Estimated by a model fitted to DFT

When Sn migration by the vacancy mechanism in ZnTe [F-43m] (zinc-blende, on Zn's site, paired with a vacancy of Zn, charge -2) is calculated with estimated HSE06, the migration barrier is 1.51 eV.
When $\mathrm{S_{i}}$ migration in yttrium oxide (Y$_2$O$_3$) [Ia-3] (bixbyite, q = +2) is calculated with ML-r2SCAN, the migration barrier is 1.56 eV.
When vacancy-assisted diffusion of substitutional Zr on Zn sites in zinc sulfide (ZnS) [F-43m] (zinc-blende, q = -2) is calculated with ML-r2SCAN, the migration barrier is 1.66 eV.
We ran ML-predicted HSE06 on $\mathrm{Zn_{i}}$ migration in zirconia (ZrO$_2$) [P2$_1$/c] (monoclinic, q = 0) and found that its migration barrier is 2.15 eV.
When $\mathrm{B_{i}}$ migration in gallium antimonide (GaSb) [F-43m] (zinc-blende, q = +3) is calculated with ML-r2SCAN, the migration barrier is 0.79 eV.
We ran estimated r2SCAN on $\mathrm{Fe_{i}}$ migration in hafnium oxide (HfO$_2$) [Pca2$_1$] (polar orthorhombic, q = +2) and found that its migration barrier is 2.63 eV.
When $\mathrm{S_{i}}$ migration in zinc selenide (ZnSe) [F-43m] (zinc-blende, q = +1) is calculated with ML-r2SCAN, the migration barrier is 0.71 eV.
When $\mathrm{Ga_{i}}$ migration in silica (SiO$_2$) [P3$_2$21] (α-quartz, q = +1) is calculated with ML-r2SCAN, the migration barrier is 0.41 eV.
When P migration by the vacancy mechanism in SrTiO3 [I4/mcm] (tetragonal, on O's site, paired with a vacancy of O, charge +1) is calculated with ML-predicted HSE06, the migration barrier is 1.31 eV.
We ran estimated HSE06 on $\mathrm{Cr_{i}}$ migration in cuprous oxide (Cu$_2$O) [Pn-3m] (cuprite, q = +2) and found that its migration barrier is 0.64 eV.
When vacancy-assisted diffusion of substitutional Lu on Ge sites in germanium (Ge) [Fd-3m] (diamond-cubic, q = -2) is calculated with ML-estimated HSE06, the migration barrier is 1.94 eV.
We ran surrogate HSE06 on $\mathrm{Mo_{i}}$ migration in hafnium silicate (HfSiO$_4$) [I4$_1$/amd] (zircon-type, q = +6) and found that its migration barrier is 1.46 eV.